Q: What does ML-r²SCAN give for Ca2Ni3AlGe4 (P-4m2)?
A: The bulk modulus is 99 GPa.

Q: What does ML-r2SCAN+rVV10 give for amorphous Se-S-Sb (23 at.% S and 19 at.% Sb, balance Se) (remark: a learned potential made the glass)?
A: The density is 4.28 g/cm³.